Predictions of a model fitted to DFT:

When BaCaNa2As2 [P-3m1] is calculated with ML-DFT-HSE06, the Δn is 0.06. We ran ML-DFT-HSE06 on GaVO4 [I-4] and found that its Δn is 0.01. We ran ML-DFT-HSE06 on BaCa2Sc6O12 [P-3] and found that its Δn is 0.03. When Sr7MgRu8F48 [P1] is calculated with ML-DFT-HSE06, the Δn is 0.04. When ScGa3N4 [Cm] is calculated with ML-DFT-HSE06, the Δn is 0.04. When 6H-Ba3NiRu2O9 is calculated with ML-r²SCAN+U and HSE06, the Δn is 0.21. We ran ML-HSE06, on the structure from r²SCAN+U, of the electrons alone, at long wavelengths on SrNdNiTaO6 [P21] and found that its Δn is 0.03. When NiNb2O6 [P21/c] is calculated with ML-DFT-HSE06, the Δn is 0.14. When TiPtGe [F-43m] is calculated with ML-DFT-HSE06, the Δn is 0.00. We ran ML-HSE06, on the structure from r²SCAN+U, of the electrons alone, at long wavelengths on CaMnHf2O6 [C2/c] and found that its Δn is 0.05. When Rb2Ge3P3 [C2/m] is calculated with ML-DFT-HSE06, the Δn is 0.45. When MgWN2 [P63/mmc] is calculated with ML-r²SCAN, of the electrons alone, at long wavelengths, the Δn is 1.07. We ran ML-r²SCAN+U and HSE06 on K3PuF6 [P21/c] and found that its Δn is 0.01. When Ti3Sn7O20 [Cmmm] is calculated with ML-r²SCAN, of the electrons alone, at long wavelengths, the Δn is 0.16. When LaCu2ScO4 [P-3m1] is calculated with ML-DFT-r2SCAN, the Δn is 0.17. We ran ML-DFT-HSE06 on Ga4O5 [C2/c] and found that its Δn is 0.10. We ran ML-r²SCANh, of the electrons alone, at long wavelengths on Mg4Zn7O11 [Cc] and found that its Δn is 0.01. We ran ML-DFT-HSE06 on RbNa2TaO4 [I-42m] and found that its Δn is 0.01. When CdTeF6 [R-3] is calculated with ML-DFT-HSE06, the Δn is 0.02. We ran ML-r²SCAN and HSE06 on ZnMn2OS2 [Pmmn] and found that its Δn is 0.11. When GdLu3S6 [P21/m] is calculated with ML-DFT-HSE06, the Δn is 0.04. When Mn2Cd2Cu4S3O16 [C2/c] is calculated with ML-HSE06, on the structure from r²SCAN, of the electrons alone, at long wavelengths, the Δn is 0.07. We ran ML-HSE06+D3, of the electrons alone, at long wavelengths on RhAsS3 [Pnma] and found that its Δn is 0.61. When TlHgGaF6 [P312] is calculated with ML-DFT-r2SCAN, the Δn is 0.03. We ran ML-r²SCAN and HSE06 on ordered Zn0.5Hg0.5S [R3m] and found that its Δn is 0.07. We ran ML-DFT-HSE06 on RuTeO4 [P21/c] and found that its Δn is 0.41. When Ba3SrTiWO9 [P63mc] is calculated with ML-r²SCANh, of the electrons alone, at long wavelengths, the Δn is 0.04. We ran ML-DFT-r2SCAN on ZnScPS [R3m] and found that its Δn is 0.12. We ran ML-DFT-r2SCAN on Hf7Hg4RuS4O30 [Imm2] and found that its Δn is 0.14. When Tb2Ti3O9 [P21/m] is calculated with ML-r²SCANh, of the electrons alone, at long wavelengths, the Δn is 0.08. We ran ML-DFT-HSE06 on Y4Te4ClF3 [P312] and found that its Δn is 0.35. When Ba2SnO4 [P42/ncm] is calculated with ML-HSE06, of the electrons alone, at long wavelengths, the Δn is 0.02.